Neural-network predictions for materials that may not exist.

GdAl2VZnRh (#62); ML-r2SCAN; electrical resistivity times electron mean free path (ρ·λ) for transport along the best axis: 19.0 ×10⁻¹⁶ Ω m²
Mg-Mn-Rh compound Mg2MnRh3 (#166); ML-r2SCAN; electrical resistivity times electron mean free path (ρ·λ) for transport along the best axis: 12.6 ×10⁻¹⁶ Ω m²
La2ZnGa6FeN4 (#123); ML-r2SCAN; electrical resistivity times electron mean free path (ρ·λ) for transport along the best axis: 23.3 ×10⁻¹⁶ Ω m²
RbCsPb2Bi2 (Imm2); ML-r²SCAN+rVV10; electrical resistivity times electron mean free path (ρ·λ) for transport along the best axis: 25.0 ×10⁻¹⁶ Ω m²
V-Fe-Ni compound V2FeNi5 (#55); ML-r2SCAN; electrical resistivity times electron mean free path (ρ·λ) for transport along the best axis: 14.5 ×10⁻¹⁶ Ω m²
CrCo2Ir (P4/mmm); ML-r2SCAN; electrical resistivity times electron mean free path (ρ·λ) for transport along the best axis: 9.8 ×10⁻¹⁶ Ω m²
La-Sn-Zn compound La4SnZn3 (#123); ML-r2SCAN; electrical resistivity times electron mean free path (ρ·λ) for transport along the best axis: 18.4 ×10⁻¹⁶ Ω m²
FeCu10NiAg4Sn4 (#13); ML-r2SCAN; electrical resistivity times electron mean free path (ρ·λ) for transport along the best axis: 12.5 ×10⁻¹⁶ Ω m²